Approximate values from a learned model for possibly hypothetical materials

ML-r²SCAN+rVV10 with HSE06 band edges run on film of β′-NbRu (101) on cubic calcium sulfide (100) (remark: this method failed a lab check) finished: electron barrier = 0.50 eV
ML-r²SCAN+rVV10 with HSE06 band edges run on Cmcm TaB(111) on R-3 ZnGeO3(0001) (remark: this method failed a lab check) finished: electron barrier = 0.57 eV
ML-r²SCAN+rVV10 with HSE06 band edges run on film of monoclinic molybdenum dioxide (010) on perovskite calcium stannate (001) (remark: this method failed a lab check) finished: electron barrier = 0.70 eV
ML-r²SCAN+rVV10 with HSE06 band edges run on film of orthorhombic Ag3Sn (001) on orthorhombic barium germanate (001) (remark: this method failed a lab check) finished: electron barrier = 1.56 eV
ML-r²SCAN+rVV10 with HSE06 band edges run on Pm-3m FeCo(110) on P-3c1 Mg4Nb2O9(0001) (remark: this method failed a lab check) finished: electron barrier = 2.13 eV
ML-r²SCAN+rVV10 with HSE06 band edges run on film of hexagonal nickel antimonide (10-10) on perovskite gadolinium scandate (100) (remark: this method failed a lab check; 4f levels left out) finished: electron barrier = 3.07 eV
ML-r²SCAN+rVV10 with HSE06 band edges run on Pm-3m Ni3Si(110) on F-43m AlSb(110) (remark: this method failed a lab check) finished: electron barrier = 1.02 eV
ML-r²SCAN+rVV10 with HSE06 band edges run on film of α-Ta (110) on hexagonal manganese telluride (0001), lattice match 3 (remark: this method failed a lab check) finished: electron barrier = 0.92 eV
ML-r²SCAN+rVV10 with HSE06 band edges run on Fd-3m HfW2(111) on P21/c As2Se3(010) (remark: this method failed a lab check) finished: electron barrier = 1.24 eV
ML-r²SCAN+rVV10 with HSE06 band edges run on film of delafossite PtCoO2 (0001) on rhombohedral cadmium cyanamide (01-12) (remark: this method failed a lab check) finished: electron barrier = 1.88 eV
ML-r²SCAN+rVV10 with HSE06 band edges run on R-3c Ti2O3(01-12) on R-3 BaSnF6(01-12), fit 2 (remark: this method failed a lab check) finished: electron barrier = 0.80 eV
ML-r²SCAN+rVV10 with HSE06 band edges run on film of tetragonal niobium phosphide (101) on tetragonal tin monoxide (001) (remark: this method failed a lab check) finished: electron barrier = -0.12 eV
ML-r²SCAN+rVV10 with HSE06 band edges run on Pnma PdSi(011) on R-3m Ba3P2O8(0001) (remark: this method failed a lab check) finished: electron barrier = 3.65 eV
ML-r²SCAN+rVV10 with HSE06 band edges run on film of pyrite-type palladium diantimonide (100) on rock-salt lithium fluoride (100) (remark: this method failed a lab check) finished: electron barrier = 5.58 eV
ML-r²SCAN+rVV10 with HSE06 band edges run on film of cubic Laves phase YPt2 (110) on trigonal BaMg2Bi2 (0001) (remark: this method failed a lab check) finished: electron barrier = 0.54 eV
ML-r²SCAN+rVV10 with HSE06 band edges run on film of hexagonal tungsten diboride (0001) on cubic barium selenide (100) (remark: this method failed a lab check) finished: electron barrier = 0.15 eV